Estimated by a model fitted to DFT

ML-estimated HSE06 predicts that the Ga-on-Si substitution next to N at an interstitial site in 4H-SiC (remark: shallow levels aren't counted) has a ε(+1/0) above the valence band maximum of 0.53 eV.

ML-HSE06 predicts that P on the O sublattice with the H_i defect as its nearest neighbour in theta-Al2O3 (C2/m) (remark: shallow levels aren't counted) has a +4/+2 level, VBM-referenced of 0.82 eV.

ML-predicted HSE06 gives a Fe_i interstitial paired with a H_i interstitial in monoclinic HfO2 (P21/c) (remark: shallow levels aren't counted) a ε(+2/+1) referenced to the valence band edge of 3.14 eV.

surrogate HSE06 gives a complex of As in place of one Si atom and a Cr interstitial in low quartz (SiO2) (remark: shallow levels aren't counted) a ε(0/-1) above the valence band maximum of 6.07 eV.